Surrogate-model predictions

wurtzite ZnO in P63mc, first-neighbour pair formed by an extra F atom between lattice sites and a vacant Zn site by ML-estimated HSE06 → binding energy (positive if they attract) (v_Zn(-1) + F_i(-1) → v_Zn–F_i(-2)) 0.73 eV
wurtzite AlN, extra C atom between lattice sites in the first coordination shell of the Ni interstitial by surrogate HSE06 → pair binding energy at total charge -1 1.38 eV